Task: estimate the ML-GW (G0W0@r2SCAN) result for Sr5Zr3F22 (P21212).
Answer: estimated band gap 10.41 eV

Q: What does ML-r2SCAN with HSE06's shift give for Ge–Te–Se glass (29 at.% Ge, 8 at.% Te and 63 at.% Se) (remark: a learned potential made the glass; this method failed a lab check)?
A: The estimated Tauc gap is 1.50 eV.

Q: What does ML-BEEF-vdW, on RPBE's structures give for the PrW$_{2}$Si$_{2}$C(110) surface (#123)?
A: The adsorption energy of S by BEEF-vdW is -2.41 eV.

Q: What does ML-r2SCAN+rVV10 give for ZrN (100) with a Pd$_{2}$Si (0001) overlayer (remark: this method failed a lab check)?
A: The work of separation is 2.37 J/m².

Q: What does ML-r2SCAN+rVV10 give for the SrSc$_{2}$TiS$_{6}$(110) surface (#15)?
A: The ionization potential is 6.12 eV.

Q: What does ML-r2SCAN+rVV10 give for Ti$_{2}$VS$_{4}$ (#12)?
A: The bulk modulus is 86 GPa.

Task: estimate the ML-r2SCAN result for Ca3GaN3 (Pnma) (temperature: 300).
Answer: mean lattice thermal conductivity with one isotope of each element at 300 K by the Boltzmann equation in r2SCAN 4.6 W/(m K)

Task: estimate the ML-HSE06+SOC result for InGaAs (In content 81.25%)/Al$_{0.5625}$Ga$_{0.4375}$As$_{0.4375}$Sb$_{0.5625}$ grown on InP(001) (remark: this method failed a lab check).
Answer: electron barrier from the first layer into the second 1.17 eV